These calculated values have been blurred a little, so none is exact.

As for O_As-Va_As in zincblende gallium monoarsenide (F-43m) (remark: the host may rearrange around O_As–v_As(0); O_As–v_As can rearrange into a lower defect), the metastable transition level below conduction band (0/-1) with approximate hybrid DFT (HSE06) comes out at 0.24 eV.
For reference, the approximate hybrid DFT (HSE06) energy relative to the main interface site (in place of Si, in the second atomic layer of Si0.25Ge0.75) for C in place of Ge or Si at the interface of Ge on Si0.25Ge0.75(001) (1.59×10¹⁴ per cm²) (remark: the alloy is an ordered stand-in) is -0.02 eV.
With exchange and correlation described by approximate hybrid DFT (HSE06), the binding energy (positive if they attract) (between neutral defects) for S on As's site next to Si on As's site in zinc-blende GaAs (F-43m) is about 1.7 eV.
Property: unrelaxed work of separation; system: MoSi2(110)/GaSe monolayer; approximate r²SCAN+rVV10 value: 0.71 J/m².
The approximate hybrid DFT (HSE06) value of the transition level below conduction band (-1/-2) for N on O's site next to Zn on Al's site in alpha-Al2O3 (R-3c) is about 4.15 eV.
We report the approximate hybrid DFT (HSE06) binding energy (positive if they attract) (Al_Si(0) + Al_Si(0) → Al_Si–Al_Si(0)) for Al_Si-Al_Si in zircon-type hafnium(IV) silicate as about 1.39 eV.
Entry for a CsF(100)/MgWO4(010) junction: approximate r²SCAN+rVV10 work of separation = about 0.08 J/m².
Q: What is the approximate DFT (r2SCAN) solute-vacancy binding energy (positive if they attract) for Ta-vacancy-assisted migration of Ta-site Cr in bcc elemental tantalum? A: about 0.30 eV.
This section concerns Ca_Zr-Va_O in monoclinic zirconium oxide (P21/c), whose binding energy (positive if they attract) (Ca_Zr(-2) + v_O(+2) → Ca_Zr–v_O(0)) in approximate hybrid DFT (HSE06) is 1.43 eV.
The short answer is that the approximate hybrid DFT (HSE06) migration barrier (in all three dimensions) for Cu migration by the interstitial mechanism in Ge (Fd-3m, diamond-cubic, charge +1) (remark: The lowest form's or the saddle's largest moves, in the smaller cell and then in HSE06, add up to over 0.8 Å, so HSE06's value is less sure) is 0.42 eV.
Approximate r²SCAN (Ansatz, on a learned potential's structure, mesh ang: 32) puts the segregation energy per defect for W Σ3(111) GB + V_W (tight site, 2× cell) at about -2.76 eV.
We consider Si0.5Ge0.5 contacted by amorphous Ti0.50(Si,Ge)0.50 (wide sample 6) with the Si atom at site 1 of plane 4 (first neighbours: 1 Ge, 3 Si) replaced by Sb, for which the approximate r²SCAN (VASP, relaxed, k points: 3, spin orbit: False) segregation energy from the bulk is -0.85 eV.
Our approximate DFT (r2SCAN) estimate of the lowest energy found relative to the nearest pair (charge +2, 2.89 Å apart) for C_B-O_N in hexagonal boron nitride is -1.1 eV.
Modelling P42/mnm TiO2(101) on P42/mnm CoF2(101) with approximate r²SCAN+rVV10 with HSE06 band edges, one finds that the conduction offset (film less substrate) is about -2.5 eV.
The value we adopt for the approximate r²SCAN+rVV10 with HSE06 band edges valence offset (film less substrate) of a cubic GaN(110)/SrMg2Bi2(10-11) stack is -2.3 eV.
The approximate DFT (r2SCAN) top of the highest hop in which the guest moves for F-vacancy-assisted migration of F-site O in orthorhombic yttrium(III) fluoride (q=0) is about 0.3 eV.
For a largely disordered Sr gate on amorphous HfSiO4, with 7 interfacial O atoms per nm² (remark: a learned potential made the glass; doubtful), the hole barrier expected from approximate r²SCAN with HSE06 band edges is about 4.8 eV.
